{"compound": "a-SiO2/a-HfO2 (oxide layer: 50% Ag + 50% Te)", "method": "ML-r2SCAN", "remark": "a learned potential made the glass; this method failed a lab check; the HfO2 is largely crystalline", "threshold shift [V]": -0.91}
{"compound": "orthorhombic germanium selenide (001)/monoclinic tantalum oxynitride (100) interface", "method": "ML-r²SCAN+rVV10", "remark": "this method failed a lab check", "work of separation [J/m²]": 0.5}
{"compound": "Mn3BeTe4", "space_group": "I-42m", "system": "Mn_Te center", "method": "ML-HSE06", "remark": "further charges may be stable", "transition level above valence band (+1/0) [eV]": 0.8}
{"compound": "gold (111)/TiAl-terminated Ti3AlN (001)", "method": "ML-r²SCAN+rVV10", "remark": "this method failed a lab check", "work of separation [J/m²]": 3.4}
{"compound": "SrPtPd4", "space_group": "Pbcm", "method": "ML-PBEsol", "estimated band gap [eV]": 0.0}
{"compound": "rhenium (0001)/diamond-type carbon (111)", "method": "ML-r²SCAN+rVV10 with HSE06 band edges", "electron barrier [eV]": 4.1}
{"compound": "Sc5Sn3", "space_group": "P63/mcm", "method": "ML-r2SCAN", "mean linear thermal expansion at 300 K [ppm/K]": 11}
{"compound": "chromium diselenide(001) slab", "space_group": "P4/nmm", "method": "ML-r²SCAN+rVV10", "work function [eV]": 5.8}
{"compound": "tantalum monoboride on top of zinc sulfide (001)", "method": "ML-r2SCAN", "interface energy [J/m²]": 1.7}
{"compound": "Mg2HgBe2Te5", "space_group": "P1", "method": "ML-r2SCAN", "mean lattice thermal conductivity with one isotope of each element at 300 K by the Boltzmann equation in r2SCAN [W/(m K)]": 2.7}
{"compound": "Cs6AlSb3", "space_group": "P21/m", "method": "ML-r²SCAN+rVV10", "remark": "without LO-TO splitting", "highest zone-center phonon frequency [cm-1]": 320}
{"compound": "In0.3125Ga0.6875As0.8125Sb0.1875/Zn0.25Cd0.625Mg0.125S heterojunction, coherently strained to (001)-oriented InP", "method": "ML-HSE06 + spin-orbit coupling", "remark": "this method failed a lab check", "electron barrier from the first layer into the second [eV]": 0.2}
{"compound": "Zn3VTe4", "space_group": "P4/mbm", "system": "Dy_Zn center", "method": "ML-r²SCAN+rVV10 with HSE06 band edges", "remark": "further charges may be stable; 4f levels left out", "transition level above valence band (+1/0) [eV]": 1.3}
{"compound": "Ba0.5Pb0.5Zr0.5Ge0.5O3/Pb0.5Sr0.5HfO3 heterojunction, coherently strained to (001)-oriented CaZrO3", "method": "an ML model of a dielectric-dependent hybrid + spin-orbit coupling", "remark": "this method failed a lab check", "hole barrier from the first layer into the second [eV]": -0.4}
{"compound": "hexagonal InGaO3 (0001)/marcasite-type osmium diantimonide (010) heterostructure", "method": "ML-r²SCAN+rVV10 with HSE06 band edges", "valence offset (film less substrate) [eV]": -2.7}
{"compound": "crystalline IrNi gate on alumina, interfacial oxygen 4.5 nm⁻²", "method": "ML-r2SCAN", "remark": "a learned potential made the glass; this method failed a lab check", "effective work function [eV]": 5.8}
{"compound": "Rh3Pt gate on hafnium oxide, interfacial oxygen 2 nm⁻²", "method": "ML-r2SCAN", "remark": "a learned potential made the glass; this method failed a lab check", "effective work function [eV]": 5.2}
{"compound": "Rb2PtSe2", "space_group": "Immm", "method": "ML-r²SCAN+rVV10", "remark": "without LO-TO splitting", "highest zone-center phonon frequency [cm-1]": 219}
{"compound": "SrCa2Cu2", "space_group": "P4/mbm", "method": "ML-r2SCAN", "bulk modulus [GPa]": 30}
{"compound": "amorphous Ge–As–Sb–Te (16 at.% Ge, 11 at.% As, 63 at.% Sb and 10 at.% Te)", "method": "ML-r²SCAN+D3", "remark": "a learned potential made the glass", "formation energy [eV/atom]": 0.0}
{"compound": "orthorhombic lanthanum borate (100)/C49 hafnium digermanide (010) interface, fit 3", "method": "ML-r²SCAN+rVV10", "remark": "this method failed a lab check", "work of separation [J/m²]": 1.7}
{"compound": "ScGaHfO5", "space_group": "P-1", "method": "ML-r²SCAN+rVV10", "formation energy [eV/atom]": -3.3}
{"compound": "β-Al0.5In0.5GaO3/β-Al0.25In0.25Ga1.5O3 on β-Al0.75In0.5Ga0.75O3(010)", "method": "an ML model of a dielectric-dependent hybrid + spin-orbit coupling", "remark": "this method failed a lab check", "electron barrier from the first layer into the second [eV]": 0.1}
{"compound": "cubic barium oxide (100)/orthorhombic bismuth sulfide (100) heterostructure", "method": "ML-r²SCAN+rVV10 with HSE06 band edges", "valence offset (film less substrate) [eV]": 0.6}
{"compound": "ScGeSe3", "space_group": "P-31m", "system": "temperature: 300", "method": "ML-r²SCAN+rVV10", "mean lattice thermal conductivity with one isotope of each element at 300 K by the Boltzmann equation in r2SCAN [W/(m K)]": 7}
{"compound": "Fm-3m GeTe(100) on F-43m ZnSe(110)", "method": "ML-r²SCAN+rVV10 with HSE06 band edges", "valence offset (film less substrate) [eV]": 1.4}
{"compound": "ZnBi2S2F4", "space_group": "I4/mmm", "system": "(001) surface", "method": "ML-r2SCAN", "ionization energy [eV]": 6.3}
{"compound": "amorphous TeSiGaAlOx (Te:Si:Ga:Al = 43:29:18:10)", "method": "ML-r²SCAN with HSE06's shift", "remark": "a learned potential made the glass; this method failed a lab check", "estimated Tauc gap [eV]": 4.0}
{"compound": "amorphous Ga–As–Te–Se (9 at.% Ga, 69 at.% As, 4 at.% Te and 18 at.% Se)", "method": "ML-r²SCAN+D3", "remark": "a learned potential made the glass", "formation energy [eV/atom]": 0.0}
{"compound": "Ag3PdGaO4", "space_group": "P-3m1", "method": "ML-HSE06", "estimated band gap [eV]": 0.7}
{"compound": "amorphous Zn0.7Sc0.3O1.15 on monolayer WSe2", "method": "ML-r²SCAN with hybrid band edges", "remark": "a learned potential made the glass; this method failed a lab check", "electron barrier [eV]": 0.7}
{"compound": "cadmium (0001)/beryllium aluminate (101)", "method": "ML-r²SCAN+rVV10 with HSE06 band edges", "electron barrier [eV]": 4.3}